(111) Li6Sn2O7 surface (P-1) | ML-r2SCAN | ionization potential (IP): 5.36 eV
CuZrTiO5 (P212121), substitutional chlorine impurity at the oxygen site | ML-r2SCAN with HSE06 band edges (remark: further charges may be stable) | charge-state transition level (0/+1) referenced to the VBM: 2.93 eV
CaSnO3 (Pnma), neutral O vacancy, O-rich | ML-r2SCAN | formation energy: 4.79 eV
CuC8 (Pmmm) | an ML model of the bands' velocities (r2SCAN, with PBEsol's spin-orbit correction) | intraband plasma energy at the r2SCAN level: 4.85 eV
La2Cl2Cu (C2/m) | ML-r2SCAN | estimated E_g: 0.00 eV
BeAlCrO4 (Pnma) | ML-HSE06 | clamped-ion dielectric permittivity ε(∞): 3.67
NbB4As3O16 (P3121) | ML-HSE06 (remark: without LO-TO splitting) | highest optical phonon frequency at Γ: 1316 cm⁻¹
LaTl/amorphous ZrO2 interface | ML-r2SCAN (remark: a learned potential made the glass; this method failed a lab check) | EWF: 3.57 eV
amorphous Ge20Si12S68 | ML-HSE06 (remark: a learned potential made the glass) | estimated bandgap without tail states: 3.21 eV
(010) Cd3Te2S surface (Cc), from the bulk band edges | ML-r2SCAN+rVV10 | ionization potential (IP): 5.69 eV
β-Al0.25In0.5Ga1.25O3/β-Ga2O3, coherently strained to (001)-oriented β-Al0.75Ga1.25O3 | an ML model of a dielectric-dependent hybrid with spin–orbit coupling (remark: this method failed a lab check) | conduction band offset ΔE_c (positive if lower in the first layer): 0.28 eV
(111) KLi3TiO4 surface (P-1), from the bulk band edges | ML-HSE06 | ionization potential (IP): 5.53 eV
Ga2O3(100) (β-gallia type)/Cr(110) interface | ML-r2SCAN+rVV10 with HSE06 band edges | electron injection barrier: 0.16 eV
SrBiO2Cl (I4mm), interstitial Cl, in the growth that favours it most | ML-r2SCAN+rVV10 with HSE06 band edges (remark: further charges may be stable) | defect formation energy with E_F halfway between the VBM and CBM: 2.30 eV
CuAl2/CdSe(10-10) stack | ML-r2SCAN | specific interfacial energy: 0.54 J/m^2
NaLi3SiS4 (I41/a), Ce on Li's site | ML-r2SCAN with HSE06 band edges (remark: further charges may be stable) | charge-state transition level (0/+1) referenced to the VBM: 3.47 eV